Approximate values: calculated results with some random noise added.

If approximate HSE06 is used for F substituting for O next to a missing O atom in α-quartz GeO₂, the resulting ε(+/-) − Ev is about 3.74 eV.
The approximate r²SCAN functional places the ε(0/-) − Ev for a missing N atom in c-BN (remark: v_N can rearrange into a lower defect) at about 4.38 eV.
With exchange and correlation described by approximate r²SCAN, the ε(0/2-) − Ev for Si on Hf's site next to interstitial O in monoclinic HfO2 (P21/c) is 1.8 eV.
In approximate HSE06, the ε(+/0) − Ev associated with Li on Al's site next to Sc on Al's site in wurtzite AlN (P63mc) is 0.29 eV.
Going by approximate PBE0, the ε(+/0) − Ev for Al substituting for Sn next to a missing O atom in cassiterite (SnO₂) (remark: at or just beyond a band edge in HSE06) should be about 2.78 eV.
We consider C substituting for N next to a missing N atom in wurtzite AlN, for which the approximate r²SCAN ε(2+/+) − Ev is 0.77 eV.
With the approximate PBE0 functional, the ε(+/0) − Ev for Ga substituting for Si next to a Cu interstitial defect in α-quartz SiO₂ (P3₂21, No. 154) works out to about 3.36 eV.
Approximate HSE06 ε(2+/+) − Ev for Sc substituting for Zr next to a missing O atom in m-ZrO₂: about 0.36 eV.
The approximate HSE06 data give the ε(0/-) − Ev for Hf substituting for Si next to Hf substituting for Si in alpha-quartz SiO₂ (P3₂21, No. 154) as about 6.93 eV.
For Sb on Si's site next to Te on Si's site in diamond cubic Si (Fd-3m), we find the approximate r²SCAN ε(3+/2+) − Ev to be 0.06 eV.
Density functional theory with approximate HSE06 puts the ε(+/0) − Ev for Al substituting for Zr next to W substituting for Hf in ZrHfO₄ (Pc, No. 7, alloy with ordered site occupancy) at about 3.7 eV.
The approximate HSE06 prediction for the ε(-/2-) − Ev of C substituting for O next to N substituting for O in corundum (Al₂O₃) is 6.13 eV.
With the approximate r²SCAN functional, the ε(-/2-) − Ev for Mg on Ga's site next to a vacancy of P in zinc-blende GaP (F-43m) works out to about 1.1 eV.
The approximate HSE06 data give the ε(2+/0) − Ev for a missing Sb atom next to a H interstitial defect in zinc-blende GaSb (F4̄3m, No. 216) (remark: v_Sb–H_i can rearrange into a lower defect) as about 0.4 eV.
In approximate HSE06, the ε(6+/4+) − Ev associated with C substituting for O in o-HfO₂ (Pca2₁, No. 29) (remark: the host may rearrange around C_O(+6); C_O(+6) may not be converged; the host may rearrange around C_O(+4)) is about 2.5 eV.
Approximate HSE06 ε(4+/0) − Ev for C on O's site next to a vacancy of O in monoclinic HfO2 (P21/c): 1.6 eV.
If you need the ε(3+/+) − Ev for interstitial C next to a F interstitial defect in 4H-SiC (remark: the host may rearrange around C_i–F_i(+3); the host may rearrange around C_i–F_i(+1)), approximate HSE06 gives about 0.82 eV.
